ML estimates for materials that may not exist (not calculations).

| Compound | Symmetry | Case | Functional | Remark | Result |
|---|---|---|---|---|---|
| HfCoB2 | Amm2 | - | ML-DFT-r2SCAN | - | V/N 10.12 Å³/atom |
| ordered InAs0.5P0.5 | I-42d | H interstitial (H_{i}) | ML-DFT-HSE06 | further charges may be stable | donor level (+/0) below E_c 0.01 eV |
| Y2MgBa | Cmcm | - | ML-DFT-r2SCAN | - | resistivity–mean free path product (ρλ) 34.5 ×10⁻¹⁶ Ω m² |
| La3Lu2ZrTl2Sn3 | P3 | - | ML-DFT-r2SCAN | - | elastic tensor component C33 101 GPa |